Machine-learning estimates, not calculations

{"compound": "Fm-3m VN(100) on P6/mmm TaB2(10-12)", "method": "estimated r2SCAN+rVV10", "work of separation (WoS) [J m⁻²]": 2.9}
{"compound": "Fm-3m hafnium oxide (110) on top of Cmcm aluminum titanate (010)", "method": "estimated r2SCAN+rVV10", "work of separation (WoS) [J m⁻²]": 1.2}